AlAs0.3125Sb0.6875/AlSb on GaSb(001) by ML-HSE06 + SOC (remark: this method failed a lab check) -> valence band offset of AlAs0.3125Sb0.6875 with respect to AlSb -0.11 eV